Crystal  Space group  Case  Functional  Remark  Result
non-crystalline Ge28Sb5Pb61S6  -  -  ML-r2SCAN+rVV10  a learned potential made the glass  per-atom formation energy 0.03 eV atom⁻¹
monoclinic FrBiCuCl6  C2, no. 5  -  ML-r2SCAN+rVV10  -  m_h 12.7 m_0
In0.5Al0.25Ga0.25As–Al0.25Ga0.75As0.0625Sb0.9375 heterointerface, pseudomorphic on Al0.6875Ga0.3125Sb(001)  -  -  ML-HSE06 with spin–orbit coupling  this method failed a lab check  VBM of In0.5Al0.25Ga0.25As relative to Al0.25Ga0.75As0.0625Sb0.9375 -0.39 eV
trigonal Ca3CoSb2O9  P-3m1, no. 164  (01-12) surface  ML-DFT (r2SCAN)  -  F adsorption energy (r2SCAN) -0.91 eV